# Output of a DFT surrogate for possibly hypothetical materials (not first-principles results)

ML-r²SCAN+rVV10 run on PbI2 (0001) [4H polytype]/KBr (100) stack (remark: this method failed a lab check) finished: work of interfacial separation = 0.2 J/m²
ML-r²SCAN+rVV10 run on KRuCl6 (R-3m) finished: hole mass = 2.1 m0
ML-HSE06 run on K2FeCl5·H2O (No. 62), (100) surface plane, from the bulk band edges finished: VBM depth below vacuum = 7.4 eV
ML-r²SCAN+rVV10 run on Mo (111)/single-layer MoS2 finished: unrelaxed W_sep = 2.1 J/m²
ML-RPBE run on MnTi6As (No. 200), (111) surface plane finished: *OH adsorption energy ΔE from RPBE = -2.2 eV
ML-r2SCAN run on ReNa3O5 (No. 152) finished: shear modulus = 22 GPa
ML-r2SCAN run on CrNiAs2 (P-3m1), (01-11) surface finished: surface energy γ = 1.0 J/m²
ML-HSE06 with spin–orbit coupling run on AlxGa1−xSb (x = 0.5)/In0.5Al0.5As0.9375Sb0.0625 interface, coherently strained to (001)-oriented GaSb (remark: this method failed a lab check) finished: conduction band offset ΔEc (positive if lower in Al0.5Ga0.5Sb) = -0.7 eV
ML-RPBE run on strontium monoaluminate (No. 62), (102) surface plane finished: ΔE_O (RPBE) = 1.9 eV
ML-r²SCAN+rVV10 run on Cu (111)/LaInO3 (010) (remark: this method failed a lab check) finished: work of separation (WoS) = 2.0 J/m²
ML-r²SCAN with HSE06 band edges run on dinickel orthosilicate (No. 62), Sb dopant on an O site (Sb_{O}), at the chemical potential limit most favorable to the defect (remark: further charges may be stable) finished: formation energy ΔEf with the Fermi level at the center of the bandgap = 5.4 eV
ML-r2SCAN run on a-Ca0.7Zr0.22Fe0.08 (remark: a learned potential made the glass) finished: volumetric mass density = 2.4 g/cc